Machine-learning estimates, not calculations

crystal, method, remark, separation work [J m-2]
Cmcm ZrTe5(010) on I4/mmm TiAl3(101), surrogate r²SCAN+rVV10, -, 1.23
zirconium nitride (100)/copper gallium oxide (01-12) interface, surrogate r²SCAN+rVV10, this method failed a lab check: work of separation, 1.28